Learned estimates of DFT results for materials that may not exist (not first-principles results)

ML-r2SCAN+rVV10 run on La2SiO5(100) on an AlSb(110) substrate (remark: this method failed a lab check) finished: interface separation energy = 0.89 J/m^2
ML-r2SCAN+rVV10 run on R-3c LaAlO3(01-12) on P2/c YTaO4(001) (remark: this method failed a lab check) finished: interface separation energy = 1.74 J/m^2